Surrogate-model predictions

| crystal | space group | case | functional | result |
|---|---|---|---|---|
| 4H-SiC | P6$_{3}$mc, hexagonal | cobalt-carbon pair ($\mathrm{Co_{i}}$–$\mathrm{C_{i}}$) | surrogate DFT-HSE06 | binding energy (positive if they attract) (C_i(0) + Co_i(0) → C_i–Co_i(0)) 2.3 eV |
| LiTaO3 | R3c | Fe migration by the interstitial mechanism, rhombohedral, charge +3 | ML-DFT-r2SCAN | migration barrier 2.13 eV |
| BN | F$\bar{4}$3m, cubic | interstitial vanadium paired with tin incorporated on the boron sublattice | ML-predicted DFT-HSE06 | binding energy (positive if they attract) (Fermi level at the conduction band's bottom) 2.04 eV |
| corundum (Al$_{2}$O$_{3}$) | - | scandium-lithium pair (ScAl–LiAl) | ML-estimated DFT-HSE06 | binding energy (positive if they attract) (Li_Al(+2) + Sc_Al(0) → Li_Al–Sc_Al(+2)) 0.29 eV |